Estimates, from a fitted model

# ML-estimated longitudinal sound velocity [m/s]; ML-estimated formation enthalpy [eV/at.]; ML-estimated thermal conductivity [W/(m K)]
Mn0.7497Sr0.3213Ag0.02Zn0.009Te = 3349 -0.9 1.21
Sr3Cr2(SiO4)3 = 7316 -3.1 3.70
CeEuO3 = 5217 -3.7 3.50
half-Heusler TiSbPd = 4659 -0.63 3.43
CsYTe2 = 3150 -1.6 1.36
iron triiodide (FeI3) = 2285 -0.30 1.11
Na0.95Ag0.05AlSi2O6 = 8602 -3.1 5.5
Ru4Br2O5 = 4600 -0.9 7.0
CaFe2As1.92P0.08 = 4325 -0.60 2.94
Cu0.5Ag0.5InTe2 (I-42d) = 3369 -0.31 1.91
ZrYFe (P6_3/mmc) = 4294 -0.12 4.56
MgNb2C = 6564 -0.44 29.2
Tl2Zr0.85Ti0.15PbS4 = 3135 -0.9 0.56
TiNiTe = 4629 -0.59 3.80
BCr2S = 7205 -0.54 12.1
Fe5Si2 = 6578 -0.25 17.3